Surrogate-model predictions

Task: estimate the ML-estimated r2SCAN+rVV10 result for a rhombohedral YI3 (0001)/cubic ZnS (111)B junction.
Answer: interface separation energy 0.26 J/m^2

Q: What does ML-estimated r2SCAN+rVV10 give for Hf (0001)/polar orthorhombic hafnia-structured ZrO2 (100) (remark: this method failed a lab check: a work of adhesion's change between two substrates)?
A: The work of interfacial separation per unit area is 2.71 J/m^2.

Task: estimate the ML-estimated r2SCAN+rVV10 result for a monoclinic MoO2 (10-1)/orthorhombic Ta5B6 (010) junction.
Answer: interface separation energy 2.62 J/m^2

Task: estimate the ML-estimated r2SCAN+rVV10 result for a hexagonal Co (10-11)/trigonal CaCd2Sb2 (10-11) junction (remark: this method failed a lab check: work of separation).
Answer: interface separation energy 1.73 J/m^2

Q: What does ML-estimated r2SCAN+rVV10 give for a cubic NaBr (110)/monoclinic Ga4GeO8 (001) junction?
A: The interface separation energy is 0.35 J/m^2.

Task: estimate the ML-estimated r2SCAN+rVV10 result for an orthorhombic Rb2PtS2 (011)/orthorhombic CuSbS2 (001) junction.
Answer: interface separation energy 0.54 J/m^2

Task: estimate the ML-estimated r2SCAN+rVV10 result for an orthorhombic NiSi (111)/hexagonal Co (10-10) junction.
Answer: interface separation energy 4.19 J/m^2

Q: What does ML-estimated r2SCAN+rVV10 give for a rhombohedral Bi (01-12)/tetragonal LuPO4 (110) junction (remark: this method failed a lab check: work of separation)?
A: The interface separation energy is 0.29 J/m^2.

Task: estimate the ML-estimated r2SCAN+rVV10 result for a NaCl-type InTe (111)/hexagonal ZrB2 (10-11) junction.
Answer: interface separation energy 1.39 J/m^2

Q: What does ML-estimated r2SCAN+rVV10 give for W (110)/B-terminated ScB2 (0001) (remark: this method has passed no lab check, and failed one on pairs that react)?
A: The work of interfacial separation per unit area is 6.47 J/m^2.

Q: What does ML-estimated r2SCAN+rVV10 give for an orthorhombic Hf3AlN (010)/tetragonal CuInSe2 (101) junction (remark: this method failed a lab check: work of separation)?
A: The interface separation energy is 3.07 J/m^2.

Q: What does ML-estimated r2SCAN+rVV10 give for Pm-3m Ba3SnO(110) on F-43m BP(110) (remark: this method failed a lab check: work of separation)?
A: The interface separation energy is 1.08 J/m^2.

Q: What does ML-estimated r2SCAN+rVV10 give for a tetragonal Ta2B (101)/face-centered cubic Au (111) junction?
A: The interface separation energy is 3.6 J/m^2.

Q: What does ML-estimated r2SCAN+rVV10 give for a hexagonal Nd (0001)/orthorhombic BaPd (010) junction?
A: The interface separation energy is 1.17 J/m^2.

Q: What does ML-estimated r2SCAN+rVV10 give for a hexagonal MoS2 (0001)/orthorhombic Ca2SnO4 (010) junction?
A: The interface separation energy is 0.57 J/m^2.

Q: What does ML-estimated r2SCAN+rVV10 give for a tetragonal Na2HgO2 (001)/cubic InSb (100) junction?
A: The interface separation energy is 0.49 J/m^2.

Q: What does ML-estimated r2SCAN+rVV10 give for an orthorhombic RuB2 (001)/trigonal MgI2 (01-11) junction (remark: this method failed a lab check: work of separation)?
A: The interface separation energy is 1.1 J/m^2.

Task: estimate the ML-estimated r2SCAN+rVV10 result for a full-Heusler Co2MnGe (100)/C49 ZrSi2 (010) junction.
Answer: interface separation energy 4.63 J/m^2

Task: estimate the ML-estimated r2SCAN+rVV10 result for an ε-Ni3N (0001)/cubic InSb (111)A junction (remark: this method failed a lab check: work of separation).
Answer: interface separation energy 2.52 J/m^2

Q: What does ML-estimated r2SCAN+rVV10 give for a tetragonal Ta4N5 (001)/cubic TiRu (100) junction?
A: The interface separation energy is 3.65 J/m^2.

Q: What does ML-estimated r2SCAN+rVV10 give for a hexagonal close-packed Os (10-11)/rhombohedral CaCO3 (10-14) junction (remark: this method failed a lab check: work of separation)?
A: The interface separation energy is 0.91 J/m^2.

Task: estimate the ML-estimated r2SCAN+rVV10 result for a hexagonal close-packed Os (10-11)/trigonal GaPO4 (0001) junction (remark: this method failed a lab check: work of separation).
Answer: interface separation energy 2.09 J/m^2

Q: What does ML-estimated r2SCAN+rVV10 give for a hexagonal Ru (10-10)/M-GdNbO4 (110) junction (remark: this method failed a lab check: work of separation)?
A: The interface separation energy is 1.35 J/m^2.

Task: estimate the ML-estimated r2SCAN+rVV10 result for a full-Heusler Co2MnSn (100)/body-centered cubic Na (111) junction.
Answer: interface separation energy 1.6 J/m^2